# Predictions of a model fitted to DFT for materials that may not exist

Calculations on V_As migration in PbZn2SiAs4 (P21) (path: the easiest) with ML-HSE06 on a learned potential's paths yield a diffusion energy barrier of 0.93 eV. Calculations on Ni migration by the interstitial mechanism in YMgNi2 (Amm2) (path: the easiest) with ML-r2SCAN on a learned potential's paths yield a diffusion energy barrier of 0.34 eV. Calculations on Vac_Mn migration in VMnBiO5 (P21/c) (ion charge: 2, path: the easiest) with ML-HSE06 on a learned potential's paths yield a diffusion energy barrier of 1.30 eV. Calculations on interstitial As (As_i) diffusion in MgAs2 (I4122) (path: the easiest) with ML-r2SCAN on a learned potential's paths yield a diffusion energy barrier of 0.48 eV. With ML-r2SCAN on a learned potential's paths, we obtain for V_Pa migration in cubic perovskite PaRbO3 (ion charge: 1, path: the easiest) a diffusion energy barrier of 3.40 eV. With ML-r2SCAN on a learned potential's paths, we obtain for V_Ag migration in AgAlO2 (silver aluminium oxide) (R-3m) (ion charge: 1, path: the easiest) a diffusion energy barrier of 0.64 eV. Calculations on interstitial C (C_i) diffusion in α-dirubidium oxalate (ion charge: 2, path: the easiest) with ML-r2SCAN on a learned potential's paths yield a diffusion energy barrier of 0.64 eV. Calculations on interstitial In (In_i) diffusion in ordered In0.125Al0.875Sb (F-43m) (ion charge: 3, path: the easiest) with ML-r2SCAN+rVV10 on a learned potential's paths yield a diffusion energy barrier of 0.74 eV. Calculations on V_O migration in AlSmBaO4 (P212121) (ion charge: -2, path: the easiest) with ML-r2SCAN on a learned potential's paths yield a diffusion energy barrier of 0.49 eV. With ML-HSE06 on a learned potential's paths, we obtain for interstitial In (In_i) diffusion in NbAlIn2O6 (Fm-3m) (ion charge: 2, path: the easiest) a diffusion energy barrier of 0.55 eV. With ML-r2SCAN on a learned potential's paths, we obtain for V_As migration in NaGeSi2As3 (C2/m) (path: the easiest) a diffusion energy barrier of 0.80 eV. Calculations on V_O migration in PbO2 (plumbic oxide) (Pbca) (ion charge: -2, path: the easiest) with ML-HSE06 on a learned potential's paths yield a diffusion energy barrier of 0.62 eV. Calculations on Lu migration by the vacancy mechanism in LuTaO4 (P2/c) (charge: 3, path: the easiest) with ML-r2SCAN on a learned potential's paths yield a diffusion energy barrier of 2.62 eV. With ML-r2SCAN on a learned potential's paths, we obtain for interstitial Cd (Cd_i) diffusion in BeCdO2 (P41212) (ion charge: 3, path: the easiest) a diffusion energy barrier of 0.21 eV. With ML-HSE06 on a learned potential's paths, we obtain for interstitial O (O_i) diffusion in Mg(IO3)2 (magnesium iodate) (P21) (ion charge: 2, path: the easiest) a diffusion energy barrier of 0.67 eV. Calculations on interstitial Ca (Ca_i) diffusion in AlCa6Si2 (Immm) (path: the easiest) with ML-r2SCAN on a learned potential's paths yield a diffusion energy barrier of 0.18 eV. With ML-r2SCAN on a learned potential's paths, we obtain for Fe migration by the vacancy mechanism in Fe4Rh2GaSi (P-4m2) (path: the easiest) a diffusion energy barrier of 0.90 eV. Calculations on interstitial Ba (Ba_i) diffusion in Ta2Ba2O7 (Fd-3m) (ion charge: 2, path: the easiest) with ML-r2SCAN on a learned potential's paths yield a diffusion energy barrier of 1.05 eV. With ML-r2SCAN+rVV10 on a learned potential's paths, we obtain for V_Ca migration in BeCaTe2 (R3m) (ion charge: 2, path: the easiest) a diffusion energy barrier of 0.67 eV. Calculations on Ga migration by the interstitial mechanism in GaAlSi2Se2 (P-3m1) (charge: 1, path: the easiest) with ML-r2SCAN on a learned potential's paths yield a diffusion energy barrier of 0.54 eV. With ML-HSE06 on a learned potential's paths, we obtain for V_Si migration in InSiO3 (P-31m) (ion charge: 2, path: the easiest) a diffusion energy barrier of 2.51 eV. With ML-HSE06 on a learned potential's paths, we obtain for V_Be migration in HfBeO3 (R3c) (ion charge: 2, path: the easiest) a diffusion energy barrier of 2.34 eV. Calculations on V_O migration in Mo2BiNaO6 (Fm-3m) (path: the easiest) with ML-r2SCAN on a learned potential's paths yield a diffusion energy barrier of 1.08 eV. Calculations on V_Mg migration in MgO2 (magnesium dioxide) (C2/c) (ion charge: 2, path: the easiest) with ML-r2SCAN on a learned potential's paths yield a diffusion energy barrier of 1.58 eV. Calculations on Mg migration by the vacancy mechanism in MgCu5Ni3O10 (P-1) (charge: 3, path: the easiest) with ML-r2SCAN on a learned potential's paths yield a diffusion energy barrier of 1.62 eV. Calculations on V_O migration in In2Mn2O7 (Fd-3m) (ion charge: -2, path: the easiest) with ML-HSE06 on a learned potential's paths yield a diffusion energy barrier of 0.82 eV. With ML-r2SCAN on a learned potential's paths, we obtain for interstitial Zr (Zr_i) diffusion in Nb3Sc4ZrC8 (Fmm2) (path: the easiest) a diffusion energy barrier of 0.96 eV. Calculations on Fe migration by the vacancy mechanism in Fe2GeO5 (Cmcm) (charge: 3, path: the easiest) with ML-HSE06 on a learned potential's paths yield a diffusion energy barrier of 1.37 eV. With ML-r2SCAN on a learned potential's paths, we obtain for interstitial S (S_i) diffusion in SnS (stannous sulfide) (Pnnm) (path: the easiest) a diffusion energy barrier of 0.46 eV. With ML-r2SCAN on a learned potential's paths, we obtain for interstitial Rh (Rh_i) diffusion in Rh2RuNi2 (P-3m1) (path: the easiest) a diffusion energy barrier of 0.68 eV. Calculations on As migration by the vacancy mechanism in TiAs2 (Fddd) (path: the easiest) with ML-r2SCAN on a learned potential's paths yield a diffusion energy barrier of 0.55 eV. Calculations on interstitial O (O_i) diffusion in Zr5BaO11 (P21/c) (ion charge: -2, path: the easiest) with ML-HSE06 on a learned potential's paths yield a diffusion energy barrier of 1.32 eV.